Estimates for ideal, clean interfaces

Crystal & Functional & Remark & Work of separation [J/m²] \\
\hline
Dy(10-10)/YB$_{12}$(110) interface & ML-r2SCAN+rVV10 & - & 4.47 \\
HfN(100)/SnO$_2$(100) interface & ML-r2SCAN+rVV10 & this method failed a lab check: work of separation & 3.51 \\
Cu$_{15}$Si$_4$(100)/Mo$_2$N(001) interface & ML-r2SCAN+rVV10 & - & 3.07 \\
Im-3m Na(111) on R-3m Pt3Te4(0001) & ML-r2SCAN+rVV10 & - & 0.92 \\
Ir$_2$Si(010)/Fe(110) interface & ML-r2SCAN+rVV10 & - & 4.64 \\
TiAl(110)/Sr$_2$Nb$_5$O$_9$(001) interface & ML-r2SCAN+rVV10 & - & 2.47 \\
Pm-3m YbHg(110) on R-3m NaN3(11-20) & ML-r2SCAN+rVV10 & this method failed a lab check: work of separation & 0.82 \\
tetragonal MoO$_2$(100)/Cu$_2$CdSnTe$_4$(101) interface & ML-r2SCAN+rVV10 & this method failed a lab check: work of separation & 0.55 \\
P6/mmm LaZn5(11-21) on Pm-3m MgPd(110) & ML-r2SCAN+rVV10 & - & 2.2 \\
YGa$_2$(0001)/Co$_2$Si(001) interface & ML-r2SCAN+rVV10 & - & 3.61 \\
hexagonal NbN(10-10)/ScAlN$_2$(010) [wurtzite (10-10)] interface & ML-r2SCAN+rVV10 & this method failed a lab check: work of separation & 2.18 \\
Pm-3m ScPt(110) on P63mc ZnO(11-20) & ML-r2SCAN+rVV10 & this method failed a lab check: work of separation & 3.12 \\